Pa-3 RuSe2(100) on F-43m SiGe(110) | ML-r2SCAN+rVV10 (remark: this method failed a lab check) | work of separation: 1.83 J/m2
Pa(110)/AlPO$_{4}$(0001) stack | ML-r2SCAN+rVV10 (remark: this method failed a lab check) | work of separation: 2.16 J/m2
CuBSe$_{2}$(103)/NaCl(100) stack | ML-r2SCAN+rVV10 (remark: this method failed a lab check) | work of separation: 0.23 J/m2
NbP(101)/CuAlS$_{2}$(101) stack | ML-r2SCAN+rVV10 (remark: this method failed a lab check) | work of separation: 1.47 J/m2
SrN$_{6}$(011)/CsICl$_{2}$(12$\bar{3}$2) stack, lattice match 2 | ML-r2SCAN+rVV10 (remark: this method failed a lab check) | work of separation: 0.29 J/m2
LiI(100)/Co$_{2}$MnAl(111) stack, lattice match 2 | ML-r2SCAN+rVV10 (remark: this method failed a lab check) | work of separation: 1.08 J/m2
BiCuS$_{2}$(001)/InTaO$_{4}$(11$\bar{1}$) stack | ML-r2SCAN+rVV10 (remark: this method failed a lab check) | work of separation: 0.63 J/m2
BeSe(110)/YAlN$_{2}$(010) (Pmc2$_{1}$) [wurtzite (10-10)] stack | ML-r2SCAN+rVV10 (remark: this method failed a lab check) | work of separation: 1.45 J/m2
Zn(0001)/MgAl$_{2}$O$_{4}$(111) stack, lattice match 2 | ML-r2SCAN+rVV10 (remark: this method failed a lab check) | work of separation: 1.91 J/m2
InTaO$_{4}$(010)/TlAgTe(100) stack, lattice match 2 | ML-r2SCAN+rVV10 (remark: this method failed a lab check) | work of separation: 0.58 J/m2
Ta$_{2}$O$_{5}$(100)/InGaZnO$_{4}$(11$\bar{2}$0) stack | ML-r2SCAN+rVV10 (remark: this method failed a lab check) | work of separation: 1.20 J/m2
P63/mmc LaSeF(10-14) on Fm-3m Ag(110), fit 2 | ML-r2SCAN+rVV10 (remark: this method failed a lab check) | work of separation: 0.94 J/m2
PbS(100)/FeB(001) stack | ML-r2SCAN+rVV10 (remark: this method failed a lab check) | work of separation: 1.39 J/m2
CuInS$_{2}$(110)/CaF$_{2}$(110) stack, lattice match 2 | ML-r2SCAN+rVV10 (remark: this method failed a lab check) | work of separation: 0.72 J/m2
R-3m NaHF2(01-12) on F-43m BN(111)B | ML-r2SCAN+rVV10 (remark: this method failed a lab check) | work of separation: 1.11 J/m2
GdScO$_{3}$(001)/Ba$_{2}$ZnO$_{3}$(010) stack | ML-r2SCAN+rVV10 (remark: this method failed a lab check) | work of separation: 0.73 J/m2